Estimated by a model fitted to DFT

ML-predicted r2SCAN run on YOF in R-3m, Hf migration by the interstitial mechanism, rhombohedral, charge +4 finished: migration barrier = 2.39 eV
ML-estimated r2SCAN run on ZnSe in F-43m, W migration by the vacancy mechanism, zinc-blende, on Zn's site, paired with a vacancy of Zn, charge +2 finished: migration barrier = 1.96 eV
surrogate HSE06 run on WS2 in P63/mmc, Ge migration by the interstitial mechanism, bulk 2H, charge 0 finished: migration barrier = 0.83 eV
surrogate r2SCAN run on tetragonal HfO4Si in I41/amd, no. 141, migration of the Nb interstitial, zircon-type, 2+ charge state finished: migration barrier = 0.51 eV
ML-estimated r2SCAN run on cubic CSi in F-43m, no. 216, migration of the Ca_C–V_C pair, 3C, 2- charge state finished: migration barrier = 4.61 eV
estimated r2SCAN run on monoclinic Ga2O3 in C2/m, no. 12, migration of the He interstitial, β-phase, neutral charge state finished: migration barrier = 0.54 eV
ML-estimated HSE06 run on cubic Cu2O in Pn-3m, no. 224, migration of the vanadium interstitial, cuprite, neutral charge state finished: migration barrier = 0.7 eV
ML-predicted r2SCAN run on tetragonal O3SrTi in I4/mcm, no. 140, migration of the N interstitial, tetragonal, 5+ charge state finished: migration barrier = 1.52 eV
ML-r2SCAN run on cubic SZn in F-43m, no. 216, migration of the Ga interstitial, zinc-blende, 1+ charge state finished: migration barrier = 0.95 eV
ML-estimated HSE06 run on cubic Si in Fd-3m, no. 227, migration of the W interstitial, diamond-cubic, neutral charge state finished: migration barrier = 2.1 eV
estimated HSE06 run on monoclinic GaInO4Zn in P2/m, no. 10, migration of the P interstitial, ordered crystalline, 1- charge state finished: migration barrier = 0.97 eV
estimated HSE06 run on hexagonal GaN in P63mc, no. 186, migration of the Ti interstitial, wurtzite, neutral charge state finished: migration barrier = 2 eV
ML-HSE06 run on cubic CaF2 in Fm-3m, no. 225, migration of the Sn interstitial, fluorite-type, 4+ charge state finished: migration barrier = 2.64 eV
surrogate r2SCAN run on monoclinic O2Zr in P21/c, no. 14, migration of the Pt interstitial, monoclinic, 4+ charge state finished: migration barrier = 3.5 eV
ML-predicted r2SCAN run on rhombohedral Al2O3 in R-3c, no. 167, migration of the Co interstitial, corundum, neutral charge state finished: migration barrier = 1.71 eV
ML-estimated r2SCAN run on cubic AlAs in F-43m, no. 216, migration of the Zr_Al–V_Al pair, zinc-blende, 2- charge state finished: migration barrier = 1.97 eV
ML-r2SCAN run on cubic C in Fd-3m, no. 227, migration of the Ru_C–V_C pair, diamond-cubic, neutral charge state finished: migration barrier = 8.01 eV
ML-r2SCAN run on cubic O3Y2 in Ia-3, no. 206, migration of the Te_O–V_O pair, bixbyite, 2+ charge state finished: migration barrier = 2.44 eV
ML-estimated r2SCAN run on cubic Ni in Fm-3m, no. 225, migration of the S_Ni–V_Ni pair, fcc finished: migration barrier = 1.11 eV
ML-predicted r2SCAN run on hexagonal N4Si3 in P63/m, no. 176, migration of the Mn interstitial, β-phase, 3+ charge state finished: migration barrier = 0.26 eV
ML-predicted HSE06 run on tetragonal O2Sn in P42/mnm, no. 136, migration of the Sc interstitial, rutile, 3+ charge state finished: migration barrier = 0.58 eV
surrogate r2SCAN run on cubic Ge in Fd-3m, no. 227, migration of the Mn interstitial, diamond-cubic, 1+ charge state finished: migration barrier = 0.35 eV
ML-r2SCAN run on TiO2 in P42/mnm, Br migration by the interstitial mechanism, rutile, charge +3 finished: migration barrier = 1.16 eV
ML-estimated HSE06 run on cubic In2O3 in Ia-3, no. 206, migration of the W interstitial, bixbyite, 3+ charge state finished: migration barrier = 1.79 eV
ML-r2SCAN run on rhombohedral LiO3Ta in R3c, no. 161, migration of the Pd interstitial, rhombohedral, neutral charge state finished: migration barrier = 0.79 eV
ML-predicted r2SCAN run on cubic GaP in F-43m, no. 216, migration of the C_Ga–V_Ga pair, zinc-blende, 2- charge state finished: migration barrier = 3.1 eV
estimated r2SCAN run on cubic O3Sc2 in Ia-3, no. 206, migration of the Zr interstitial, bixbyite, 4+ charge state finished: migration barrier = 2.38 eV
ML-predicted r2SCAN run on orthorhombic Si2Ti in Fddd, no. 70, migration of the Lu_Si–V_Si pair, C54 finished: migration barrier = 2.05 eV